crystalline Nb3Al/a-HfSiO4, with 4.5 interfacial O atoms per nm² | ML-r2SCAN meta-GGA (remark: a learned potential made the glass; this method failed a lab check) | effective workfunction Φ_eff 4.23 eV
SbSc3Te2 (space group Immm, No. 71) | ML-r2SCAN+rVV10, quasi-harmonic to first order | mean linear thermal expansion coefficient at 300 K from r2SCAN 13.1 ppm/°C